compound; symmetry; system; method; remark; result
Pd₂GeAl₂In; Pmc2₁; -; ML-r²SCAN; -; bulk modulus 112 GPa
MgMn₃ (101̄0) surface; P6₃/mmc; -; ML-r²SCAN; -; vacuum work function 3.9 eV
amorphous Co65Mo23Ta12; -; -; ML-r²SCAN; "a learned potential made the glass; the modulus is about 15% above a fully relaxed glass's"; E 170 GPa
Cr(110)/Ga₂O₃(011̄2) (corundum structure) interface; -; -; ML-r2SCAN+rVV10; this method failed a lab check; ideal work of separation 2.5 J m-2
UHfSrO₆ (0001) surface; P312; -; ML-r²SCAN; -; specific surface energy 0.7 J m-2
CaH₂; P6₃/mmc; -; ML-r²SCAN; -; modulus of elasticity in shear 33 GPa
ordered Zn₀.₂₅Mg₀.₇₅O; Cmmm; at 300 K; ML-r²SCAN; -; isotope-pure lattice thermal conductivity (LTC) 17 W/mK
RbFr₃At₄Cl₈; P4bm; -; ML-r2SCAN and r2SCAN+rVV10; -; static dielectric constant 8